Surrogate-model predictions for possibly hypothetical materials (not first-principles results)

crystal & space group & functional & result \\
\hline
PdNi6Au2 & No. 12 & ML-r²SCAN & mean ε2 over 800–2500 nm (interband only, no Drude term) 44 \\
Hf2Ni2Ir2AgCu & No. 115 & ML-r²SCAN & Debye temperature TD 279 K \\
Tl2HfI6 & No. 225 & ML-r2SCAN+rVV10 & cohesive energy Ec 3.1 eV/atom \\
Be13C5N2 & No. 8 & ML-r2SCAN shifted to the HSE06 gap & 589 nm absorption coefficient due to k-conserving transitions 0 per μm \\